Estimated by a model fitted to DFT

monoclinic HfO2, Si on O's site next to interstitial O by ML-predicted HSE06 => fixed-charge binding energy for Si_O(-2) + O_i(-2) → Si_O–O_i(-4) -0.13 eV